tetragonal H4 Mg1 Na2 [P4/mmm, No. 123] was studied in ML-r²SCAN, where its E_coh equals 2.1 eV atom⁻¹.
Within ML-r2SCAN+rVV10 and r2SCAN, BiSe2 [P21] is found to have a largest thickness-shear coupling k² of 0 %.
tetragonal Pt1 Sc4 [I41/amd, No. 141] was studied in ML-r²SCAN, where its reflectance (λ = 633 nm) equals 53 %.
Within ML-r²SCAN, monoclinic O6 Se2 Te1 [P21, No. 4] is found to have a maximum phonon wavenumber of 848 1/cm.